- Td-MoTe2/ML MoSSe (Se side down) junction: ML-r2SCAN+rVV10 unrelaxed work of separation W_sep 0.27 J/m2
- amorphous Sn40In24Te21Hf15 oxide: ML-r2SCAN+rVV10 (remark: a learned potential made the glass) energy of formation ΔE_f -1.99 eV atom⁻¹
- RbNp6(CN2)2F21 [Fmm2]: ML-r2SCANh high-frequency dielectric constant 2.74
- K2NaGaSb2 [Ibam]: ML-r2SCAN+rVV10 formation energy per atom -0.56 eV atom⁻¹
- V4Al2C3(0001) surface [P-3m1]: ML-r2SCAN meta-GGA WF 4.26 eV
- Y7Mg [Fm-3m]: ML-r2SCAN meta-GGA estimated energy gap 0.00 eV
- ZrIr3(100)/CdSiAs2(110) junction: ML-r2SCAN+rVV10 (remark: this method failed a lab check) ideal work of separation (W_sep) 3.54 J/m2
- Pb3SrTa2O9 [P-3m1]: ML-r2SCAN meta-GGA compression modulus 127 GPa